Surrogate-model predictions

Calculations on a VRh3(110) (Pm-3m)/BiAlO3(11-20) (R3c) stack with surrogate r²SCAN+rVV10 (remark: this method failed a lab check: work of separation) yield an interface separation energy of 3.38 J m⁻².
Calculations on CuPd(110) on ZrSi(111) (FeB structure) with surrogate r²SCAN+rVV10 (remark: this method has passed no lab check, and failed one on pairs that react) yield a work of interfacial separation per unit area of 3.45 J m⁻².
Calculations on a SrAg5(0001) (P6/mmm)/V3Sn(100) (Pm-3n) stack with surrogate r²SCAN+rVV10 yield an interface separation energy of 2.18 J m⁻².
With surrogate r²SCAN+rVV10, we obtain for a HoHg(100) (Pm-3m)/ZnCr2O4(100) (Fd-3m) stack (remark: this method failed a lab check: work of separation) an interface separation energy of 3.89 J m⁻².